ML estimates for materials that may not exist (not calculations):

ML-r2SCAN+rVV10 predicts that amorphous Mo94Zr6 oxynitride with 20% N (remark: a learned potential made the glass) has a formation energy relative to the pure elements of -2.09 eV atom⁻¹. ML-r2SCAN+rVV10 gives amorphous Sc61Si39 oxynitride with 8% N (remark: a learned potential made the glass) a formation energy relative to the pure elements of -3.29 eV atom⁻¹. ML-r2SCAN+rVV10 predicts that Ag–Si–Te glass (11 at.% Ag, 37 at.% Si and 52 at.% Te) (remark: a learned potential made the glass) has a formation energy relative to the pure elements of 0.09 eV atom⁻¹. ML-r2SCAN+rVV10 gives In0.48Zn0.44Te0.08Ox glass (remark: a learned potential made the glass) a formation energy relative to the pure elements of -1.68 eV atom⁻¹. ML-r2SCAN+rVV10 gives amorphous Ge11Sb25P53Se11 (remark: a learned potential made the glass) a formation energy relative to the pure elements of 0.10 eV atom⁻¹. ML-r2SCAN+rVV10 predicts that Al0.61Zr0.29La0.1Ox glass (remark: a learned potential made the glass) has a formation energy relative to the pure elements of -3.42 eV atom⁻¹. ML-r2SCAN+rVV10 gives Ba-Si-O-N glass (cation ratio Ba:Si = 68:32, N/(N+O) = 0.34) (remark: a learned potential made the glass) a formation energy relative to the pure elements of -2.37 eV atom⁻¹. ML-r2SCAN+rVV10 gives amorphous Ge21Se55S24 (remark: a learned potential made the glass) a formation energy relative to the pure elements of -0.11 eV atom⁻¹. ML-r2SCAN predicts that glassy Zr–W–B–P (70 at.% Zr, 6 at.% W, 14 at.% B and 10 at.% P) (remark: a learned potential made the glass) has a formation energy relative to the pure elements of -0.33 eV atom⁻¹. ML-r2SCAN+rVV10 predicts that Mg-Ti-O-N glass (cation ratio Mg:Ti = 71:29, N/(N+O) = 0.12) (remark: a learned potential made the glass) has a formation energy relative to the pure elements of -2.82 eV atom⁻¹. ML-r2SCAN+rVV10 predicts that BSiLiOx glass (B:Si:Li = 77:15:8) (remark: a learned potential made the glass) has a formation energy relative to the pure elements of -2.61 eV atom⁻¹. ML-r2SCAN+rVV10 gives In0.46Ga0.35Mg0.13Zn0.06Ox glass (remark: a learned potential made the glass) a formation energy relative to the pure elements of -1.97 eV atom⁻¹. ML-r2SCAN+rVV10 gives Ge–As–Te–Se glass (21 at.% Ge, 32 at.% As, 43 at.% Te and 4 at.% Se) (remark: a learned potential made the glass) a formation energy relative to the pure elements of 0.07 eV atom⁻¹. ML-r2SCAN+rVV10 gives B0.45W0.34Al0.21Ox glass (remark: a learned potential made the glass) a formation energy relative to the pure elements of -2.47 eV atom⁻¹. ML-r2SCAN+rVV10 gives amorphous Sn53In28W10Ba9 oxide (remark: a learned potential made the glass) a formation energy relative to the pure elements of -1.92 eV atom⁻¹. ML-r2SCAN+rVV10 gives Si0.75P0.13Zr0.12Ox glass (remark: a learned potential made the glass) a formation energy relative to the pure elements of -2.95 eV atom⁻¹. ML-r2SCAN+rVV10 predicts that La0.63In0.18Hf0.14Zr0.05Ox glass (remark: a learned potential made the glass) has a formation energy relative to the pure elements of -3.40 eV atom⁻¹. ML-r2SCAN+rVV10 predicts that amorphous In54Sn23Zn13Ga10 oxide (remark: a learned potential made the glass) has a formation energy relative to the pure elements of -1.77 eV atom⁻¹. ML-r2SCAN predicts that amorphous Fe70Zr19W11 (remark: a learned potential made the glass) has a formation energy relative to the pure elements of 0.15 eV atom⁻¹. ML-r2SCAN+rVV10 predicts that P–C glass (41 at.% P and 59 at.% C, ρ = 2.778 g/cm³) (remark: a learned potential made the glass) has a formation energy relative to the pure elements of 0.36 eV atom⁻¹. ML-r2SCAN+rVV10 predicts that SiGeTeOx glass (Si:Ge:Te = 75:13:12) (remark: a learned potential made the glass) has a formation energy relative to the pure elements of -2.60 eV atom⁻¹. ML-r2SCAN predicts that glassy Fe–W–B (72 at.% Fe, 10 at.% W and 18 at.% B) (remark: a learned potential made the glass) has a formation energy relative to the pure elements of 0.11 eV atom⁻¹. ML-r2SCAN+rVV10 gives Zr0.43Hf0.3Al0.27Ox glass (remark: a learned potential made the glass) a formation energy relative to the pure elements of -3.58 eV atom⁻¹. ML-r2SCAN+rVV10 gives Zn–Se glass (12 at.% Zn and 88 at.% Se) (remark: a learned potential made the glass) a formation energy relative to the pure elements of -0.06 eV atom⁻¹.